Approximate values from a learned model for materials that may not exist (not simulated directly)

Formula, Space group, System, Theory, Remark, Result
La1 O3 Rh1, Pbcm, -, ML-HSE06, -, E_form -2.23 eV/atom
(110) In3 Li3 Mg2 S10 Zn2 surface, I-42d, -, ML-r2SCAN, -, ionization energy 6.35 eV
Y2GeTe4, R-3m, (11-20) surface, ML-r2SCAN+rVV10, -, surface energy 0.59 J m-2
orthorhombic SrBi₂Ta₂O₉(100)/cubic PbTiO₃(100) heterojunction, -, -, ML-r2SCAN+rVV10 with HSE06 band edges, -, valence band offset Ev(SrBi₂Ta₂O₉) − Ev(PbTiO₃) -0.78 eV
Bi2 Cs1 Se3, Pnma, v_Se center, ML-DD-RSH-CAM, further charges may be stable, charge-state transition level (0/1+) referenced to the VBM 1.20 eV
In1 Ni1 Pt2, P4/mmm, -, ML-r2SCAN, -, estimated bandgap energy 0.00 eV
Fm-3m SnTe(100) on F-43m LiAlGe(110), -, -, ML-r2SCAN+rVV10 with HSE06 band edges, -, valence band offset Ev(SnTe) − Ev(LiAlGe) -0.04 eV
As4 Co1 Fe1 O12, C2/c, -, ML-r2SCAN+U, without LO-TO splitting, highest optical phonon frequency at Γ 938 cm^-1
Sr2MgAlAs4Pt9, P63/mmc, -, ML-r2SCAN, -, unscreened plasma frequency 3.23 eV
Ag1 Al2 Au2 Ba2 Zr2, Pmc2₁, -, ML-r2SCAN, -, unscreened plasma frequency 2.20 eV
"amorphous yttrium barium germanium oxide (Ba/(Y+Ba+Ge) = 0.19, Ge/(Y+Ba+Ge) = 0.07)", -, -, ML-r2SCAN+rVV10, a learned potential made the glass, ΔEf -3.54 eV/atom
Ba2 S1 Se1, R3m, S_Se center, ML-HSE06, further charges may be stable, charge-state transition level (0/1+) referenced to the VBM 0.07 eV
MnNi2Pd8, C2/m, -, ML-r2SCAN, -, unscreened plasma frequency 4.31 eV
La6Ge2PS3, P3m1, -, "ML-r2SCAN+rVV10, from the Fermi surface", -, direction-averaged plasma frequency 2.45 eV
Mn1 Nb3 Ni17 Pt9, P4, -, ML-r2SCAN, -, estimated bandgap energy 0.00 eV
Ag2HgSnTe4, I-4, (100) surface, ML-RPBE, -, E_ads(H) from RPBE 0.54 eV
(11-2) Ce1 O4 Sb1 surface, P2₁/c, from the bulk band edges, ML-r2SCAN, -, ionization energy 4.59 eV
B50 C2 Mg1, P222, temperature: 300, ML-r2SCAN, -, "κL (avg., isotopically pure, 300 K, r2SCAN-BTE) 19.1 W/(m K)"
BaTiO₃/Ba₀.₅Ca₀.₅TiO₃ heterojunction on CaZr₀.₅Ge₀.₅O₃(001), -, -, an ML model of a dielectric-dependent hybrid with spin–orbit coupling, this method failed a lab check, valence band offset Ev(BaTiO₃) − Ev(Ba₀.₅Ca₀.₅TiO₃) 0.13 eV
Ba5 O15 Ta1 Y3 Zn3, P6₃mc, -, ML-r2SCAN, -, electron effective mass 1.07 mₑ
amorphous In–Ge (92 at.% In and 8 at.% Ge), -, -, ML-r2SCAN+rVV10, a learned potential made the glass, elastic modulus 39.1 GPa
Ba2 O16 Zr7, R-3, "Dy_Ba center, at the defect's most favorable μ limit", ML-r2SCAN with HSE06 band edges, further charges may be stable, E_form (EF at midgap) -1.59 eV
Cs1 H3 Mg1 N2, Pnma, -, ML-r2SCAN, -, electron effective mass 0.37 mₑ
Mg2 N4 Si1 Ti1, Pmn2₁, -, ML-r2SCAN, without LO-TO splitting, highest optical phonon frequency at Γ 873 cm^-1
(100) Cu3 O12 Ta2 Zr2 surface, Pn-3, -, ML-r2SCAN+U, -, ionization energy 6.21 eV
(111) Fe3 N1 surface, Pm-3n, -, ML-r2SCAN, -, work function 4.96 eV
"P63/mmc Na3P(0001) on Cmcm SnSe(010), fit 2", -, -, ML-r2SCAN+rVV10 with HSE06 band edges, -, valence band offset Ev(Na₃P) − Ev(SnSe) -0.27 eV
Bi1 Mo5 O8, C2/c, -, ML-HSE06, -, estimated bandgap energy 0.09 eV
Ag2 Al1 B1 O4, P2₁/c, -, ML-PBEsol+U, -, high-frequency dielectric constant ε∞ 4.50
Au7 Rh1, Fm-3m, -, ML-r2SCAN+rVV10, -, estimated bandgap energy 0.00 eV
Al1 Ga1 S4 Sr1, P4/nbm, calculated at 300 K, ML-r2SCAN, -, lattice thermal conductivity without isotope scattering 4.2 W/(m K)
Ca1 Rh4 Si3, P4/mmm, -, ML-r2SCAN, -, estimated bandgap energy 0.00 eV